Rough figures, taken from calculations and perturbed at random

| Formula | Symmetry | System | Theory | Remark | Result |
|---|---|---|---|---|---|
| β-Ga2O3 | - | Li_Ga substitution beside a Cl atom occupying an O site | approximate HSE06 | the host may rearrange around Cl_O–Li_Ga(+2) | binding energy of the +2 complex 0.64 eV |
| monoclinic ZrO2 | - | F-on-O substitution immediately neighbouring N occupying one O site | approximate HSE06 | - | stabilization energy of the pair in F_O(+1) + N_O(+2) → F_O–N_O(+3) -0.22 eV |
| 4H-SiC | - | Be_Si-Be_Si complex | approximate HSE06 | Be_Si–Be_Si(0) may not be converged; Be_Si–Be_Si can rearrange into a lower defect | transition level above valence band (0/-1) 0.23 eV |
| silicon | - | silicon vacancy | approximate HSE06 | the host may rearrange around v_Si(-2) | ε(-1/-2) measured down from the conduction band edge -0.42 eV |
| monoclinic HfO2 | - | W_Hf substitutional defect immediately neighbouring substitutional Ba on the Hf site | approximate HSE06 | - | position of the +1/0 level above the VBM 0.55 eV |
| Hf0.5Zr0.5O2 in hafnia's polar orthorhombic form, with Hf and Zr in alternate (001) planes | - | W replacing a Hf atom beside Mg at a Hf site | approximate HSE06 | some electrons of Mg_Hf–W_Hf(-5) may be the host's own; Mg_Hf–W_Hf(-5) may not be converged; some electrons of Mg_Hf–W_Hf(-6) may be the host's own; Mg_Hf–W_Hf(-6) may not be converged | thermodynamic -5/-6 level above the valence band 5.69 eV |
| Cu2O | - | Ge atom at an interstitial site with charge +2, cuprite | approximate r2SCAN | - | rate-limiting migration barrier (in all three dimensions) 0.54 eV |
| quartz-type GeO2 | - | Al on Ge's site next to P on Ge's site | approximate HSE06 | - | stabilization energy of the pair in Al_Ge(-1) + P_Ge(+1) → Al_Ge–P_Ge(0) 0.83 eV |
| quartz (SiO2) | P3221 | S on O's site next to a vacancy of Si | approximate HSE06 | S_O–v_Si(-4) may not be converged | -2/-4 level, VBM-referenced 7.28 eV |
| hafnon, HfSiO4 | - | nearest-neighbor pair of interstitial hydrogen and fluorine replacing an oxygen atom | approximate HSE06 | - | Fermi-level-dependent binding energy at the valence band's top -0.69 eV |
| AlN | P63mc | Mo(i)(+2), wurtzite, unpaired electrons: 2 | approximate HSE06 | - | rate-limiting migration barrier (within the (0 0 1) plane) 2.67 eV |
| InP | F-43m | migration of interstitial Hf, zinc-blende, charge +4 | approximate r2SCAN | - | hopping barrier for long-range diffusion (in all three dimensions) 3.23 eV |
| zinc-blende GaP | - | B interstitial carrying total charge -1 | approximate HSE06 | - | migration barrier (in all three dimensions) 0.73 eV |
| beta-Si3N4 | - | vacant Si site adjacent to one Ge atom in place of a host Si atom | approximate HSE06 | Ge_Si–v_Si can rearrange into a lower defect; v_Si can rearrange into a lower defect | binding energy (positive if they attract) (Ge_Si(0) + v_Si(-2) → Ge_Si–v_Si(-2)) 0.14 eV |
| wurtzite GaN | - | Mg occupying one Ga site next to Ge at a site normally held by Ga | approximate HSE06 | - | binding energy (positive if they attract) (Fermi level at the conduction band's bottom) 0.54 eV |
| bixbyite Y2O3 | - | substitutional N on the O sublattice diffusing with a O vacancy, q = +1 | approximate HSE06 | - | migration barrier (in all three dimensions) 1.16 eV |